Rough figures, taken from calculations and perturbed at random.

The value we adopt for the approximate r2SCAN with HSE06 band edges Schottky barrier to the conduction band of diruthenium phosphide/silicon (110) (remark: this method failed its lab check) is about 0.40 eV.
At the approximate r2SCAN+rVV10 with HSE06 band edges level, the Schottky barrier to the conduction band for the platinum (111)–Ca-terminated calcium stannate (010) interface is about 1.06 eV.
In the case of ZrZn/6H-SiC (000$\bar{1}$) (remark: this method failed its lab check), the Schottky barrier to the conduction band from approximate r2SCAN with HSE06 band edges is about 1.0 eV.
Next is a palladium (100) [Fm$\bar{3}$m] contact to Bi$_{12}$GeO$_{20}$ (100) [I23] (remark: this method failed a lab check: a barrier's change between two metals on one substrate), where approximate r2SCAN+rVV10 with HSE06 band edges puts the Schottky barrier to the conduction band at about 1.27 eV.
The value we adopt for the approximate r2SCAN+rVV10 with HSE06 band edges Schottky barrier to the conduction band of the aluminum (111)–aluminum nitride (10$\bar{1}$0) interface is 2.25 eV.
Q: What is the approximate r2SCAN+rVV10 with HSE06 band edges Schottky barrier to the conduction band for a nickel ditelluride (0001) [P$\bar{3}$m1] contact to chromium(III) chloride (0001) [R$\bar{3}$] (remark: this method failed a lab check: a barrier's change between two metals on one substrate)? A: 0.61 eV.
Approximate r2SCAN+rVV10 with HSE06 band edges predicts the Schottky barrier to the conduction band for Fddd TiSi2(010) on Fm-3m LiCl(100) (remark: this method failed a lab check: a barrier's change between two metals on one substrate) to be 3.0 eV.
Method: approximate r2SCAN with HSE06 band edges; property: Schottky barrier to the conduction band; structure: Be on AlP(001) (remark: this method failed a lab check: a barrier's change between two contacts on one III–V crystal; this method failed a lab check: a barrier's change between two nitrides or other such compounds on Si or Ge); value: about 0.47 eV.
In approximate r2SCAN with HSE06 band edges, the Schottky barrier to the conduction band associated with Rh2Si on InGaAs2(001) (remark: this method failed a lab check: a barrier's change between two contacts on one III–V crystal; this method failed a lab check: a barrier's change between two nitrides or other such compounds on Si or Ge) is about 0.32 eV.
What does approximate r2SCAN with HSE06 band edges give for the Schottky barrier to the conduction band of VRh/3C-SiC (001) (remark: this method failed its lab check)? 0.3 eV.
In the approximate r2SCAN with HSE06 band edges description of Au$_{2}$Ga/gallium phosphide (001) (remark: this method failed its lab check), the Schottky barrier to the conduction band is 1.6 eV.
For a palladium (100) [Fm$\bar{3}$m] contact to bismuth metasilicate (110) [Cmc2$_{1}$] (remark: this method failed a lab check: a barrier's change between two metals on one substrate), the approximate r2SCAN+rVV10 with HSE06 band edges Schottky barrier to the conduction band is about 2.53 eV.
For Nb$_{0.6}$Ta$_{0.4}$O$_{2.5}$ deposited on germanium (remark: a learned potential made the glass; this method failed its lab check), the approximate r2SCAN with hybrid band edges conduction-band offset ΔE$_{c}$ (Nb$_{0.6}$Ta$_{0.4}$O$_{2.5}$ relative to Ge) is 0.9 eV.
The approximate r2SCAN+rVV10 with HSE06 band edges result for the Schottky barrier to the conduction band of monolayer MoS2 on HfTe2 (remark: this method failed a lab check: a barrier's change between two contacts, against spectra) is 0.78 eV.
